According to ML-r²SCAN, YSi/H-terminated diamond(111) has an interface energy of 0.19 J/m².
At the ML-r²SCAN level, Gd3Si5 on AlSb(001) shows an interface energy of 0.33 J/m².
According to ML-r²SCAN, YSn$_3$/ZnS(001) has an interface energy of -0.42 J/m².
At the ML-r²SCAN level, TaPt$_3$/BP(110) shows an interface energy of 1.84 J/m².
At the ML-r²SCAN level, WNi$_4$/ZnO(10$\bar{1}$0) shows an interface energy of 1.98 J/m².
According to ML-r²SCAN, WB$_2$/InAlAs$_2$(001) has an interface energy of 1.84 J/m².
According to ML-r²SCAN, HfRh$_3$/AlGaN$_2$(000$\bar{1}$) has an interface energy of 1.57 J/m².
At the ML-r²SCAN level, Ni$_2$B/Si(001), with Sb segregated at the interface shows an interface energy of 0.69 J/m².
According to ML-r²SCAN, VIr$_3$/Si(001), with Be segregated at the interface has an interface energy of -0.10 J/m².
At the ML-r²SCAN level, Zr$_3$In/β-Ga$_2$O$_3$($\bar{2}$01) shows an interface energy of -4.46 J/m².
According to ML-r²SCAN, ScRh on c-BN(110) has an interface energy of 2.94 J/m².
According to ML-r²SCAN, BaSi/GaP(110) has an interface energy of -0.22 J/m².
According to ML-r²SCAN, IrGe on CdSe(000-1) has an interface energy of 1.06 J/m².
At the ML-r²SCAN level, ZrRh$_3$/O-terminated diamond(111) shows an interface energy of -3.42 J/m².
At the ML-r²SCAN level, Cd/AlN(0001) shows an interface energy of 1.75 J/m².
At the ML-r²SCAN level, HfSn/GaSb(110) shows an interface energy of 0.46 J/m².
According to ML-r²SCAN, Hf$_5$Si$_3$/ZnS(110) has an interface energy of 0.21 J/m².
According to ML-r²SCAN, Ta$_3$Sb/c-BN(001) has an interface energy of 3.68 J/m².
According to ML-r²SCAN, VCoSi/Ga$_2$AsSb(110) has an interface energy of 1.68 J/m².
According to ML-r²SCAN, V$_3$Pt/4H-SiC(000$\bar{1}$) has an interface energy of 1.75 J/m².
At the ML-r²SCAN level, ZrIr$_3$/GaN(10$\bar{1}$0) shows an interface energy of 1.60 J/m².
According to ML-r²SCAN, ZrVSi/AlGaN$_2$(0001) has an interface energy of 0.45 J/m².
According to ML-r²SCAN, LaPd$_5$/CdS(10$\bar{1}$0) has an interface energy of -0.35 J/m².
According to ML-r²SCAN, ZrSi$_2$/CdSe(000$\bar{1}$) has an interface energy of -0.62 J/m².
According to ML-r²SCAN, LaCo$_5$/InGaP$_2$(001) has an interface energy of -0.84 J/m².
At the ML-r²SCAN level, ScGa/ZnO(10$\bar{1}$0) shows an interface energy of -3.57 J/m².
At the ML-r²SCAN level, ZrMo$_2$/c-BN(110) shows an interface energy of 3.15 J/m².
At the ML-r²SCAN level, Zr$_3$In/GaSb(110) shows an interface energy of -0.02 J/m².
According to ML-r²SCAN, NbRh3 on 4H-SiC(000-1) has an interface energy of 0.79 J/m².
At the ML-r²SCAN level, TiNiGa/Si(001) shows an interface energy of 0.64 J/m².
According to ML-r²SCAN, Ti/4H-SiC(000$\bar{1}$) has an interface energy of -1.45 J/m².
According to ML-r²SCAN, TaV$_2$/AlGaN$_2$(10$\bar{1}$0) has an interface energy of 0.58 J/m².